# Values estimated by a neural network for possibly hypothetical materials

In2WO3 [P21/c]; ML-r²SCAN; estimated band gap 0.0 eV
Rb4MoS5 [P21]; ML-r²SCAN+rVV10; estimated band gap 0.6 eV
ZrRhCu4 [F-43m]; ML-r²SCAN; estimated band gap 0.0 eV
Lu5C3N [P63/mcm]; ML-r²SCAN; estimated band gap 0.0 eV
CaAlS2 [I212121]; ML-r²SCAN; estimated band gap 1.2 eV
Na3UGe2Se6 [C2/m]; ML-r²SCAN+rVV10; estimated band gap 0.9 eV
Sc4Mg3Co [P4/mmm]; ML-r²SCAN; estimated band gap 0.0 eV
Ba3CaGe2O6 [P-3m1]; ML-r²SCAN+U; estimated band gap 2.4 eV
Nb12Si3Ni2Pd [Pm]; ML-r²SCAN; estimated band gap 0.0 eV
Mg28CdZn2GeO32 [I4/mmm]; ML-r²SCAN; estimated band gap 2.5 eV
CaY2InO [P4/mmm]; ML-r²SCAN; estimated band gap 0.0 eV
LaSbSiO6 [P-31c]; ML-r²SCAN; estimated band gap 4.7 eV
Fe7PdN2 [P4/mmm]; ML-GGA-PBEsol; estimated band gap 0.0 eV
NiRuMnPt [P4mm]; ML-r²SCAN; estimated band gap 0.0 eV
Mo9Sn [P4/n]; ML-r²SCAN; estimated band gap 0.0 eV
NaZrSn2I4Br3 [P-1]; ML-rev-vdW-DF2; estimated band gap 0.8 eV